Estimates for ideal, clean interfaces

surrogate r2SCAN+rVV10 gives Mo(110) on PdCoO2(01−11) (delafossite structure) (remark: this method has passed no lab check, and failed one on pairs that react) a work of separation of 3.75 J/m². surrogate r2SCAN+rVV10 predicts that Ca(111) on BiOCl(001) (matlockite structure) (remark: this method failed a lab check: a work of adhesion's change between two substrates) has a work of separation of 0.82 J/m². surrogate r2SCAN+rVV10 gives cubic Laves phase YRh2(110) on top of cubic Sc3InN(110) a work of separation of 3.22 J/m². surrogate r2SCAN+rVV10 predicts that Im-3m W(110) on P212121 GeF2(011) (remark: this method failed a lab check: work of separation) has a work of separation of 1.23 J/m². surrogate r2SCAN+rVV10 predicts that tetragonal Zn3P2(001) on top of monoclinic NdS2(100) has a work of separation of 0.88 J/m². surrogate r2SCAN+rVV10 predicts that I4/mcm Mo5Ge3(101) on P63/mmc Ho(0001) has a work of separation of 3.54 J/m². surrogate r2SCAN+rVV10 predicts that orthorhombic CuSe2(101) on top of cubic Ir(100) has a work of separation of 2.89 J/m². surrogate r2SCAN+rVV10 gives Pm-3m CsBr(100) on Pm-3m SrZrO3(110) a work of separation of 0.61 J/m². surrogate r2SCAN+rVV10 predicts that trigonal Ni2In3(10-10) on top of L12-ordered CuAu3(110) has a work of separation of 2.66 J/m². surrogate r2SCAN+rVV10 predicts that cubic LaMg2(111) on top of ilmenite-type CaSnO3(01-12) (remark: this method failed a lab check: work of separation) has a work of separation of 2.51 J/m². surrogate r2SCAN+rVV10 predicts that I4/mmm TiAl3(001) on Fm-3m Rb2O(100) (remark: this method failed a lab check: work of separation) has a work of separation of 0.47 J/m². surrogate r2SCAN+rVV10 gives cubic YSe(100) on top of orthorhombic V3B4(110) a work of separation of 2.24 J/m². surrogate r2SCAN+rVV10 predicts that tetragonal CdZnTe2(001) [zincblende (100)] on top of tetragonal KN3(001) has a work of separation of 0.39 J/m². surrogate r2SCAN+rVV10 gives face-centered cubic Au(110) on top of trigonal Zr5Te6(11-20) a work of separation of 1.97 J/m². surrogate r2SCAN+rVV10 gives orthorhombic WP2(010) on top of cubic PbS(100) (remark: this method failed a lab check: work of separation) a work of separation of 0.51 J/m². surrogate r2SCAN+rVV10 predicts that hexagonal Mg(10-10) on top of tetragonal CuMnAs(100) has a work of separation of 1.66 J/m².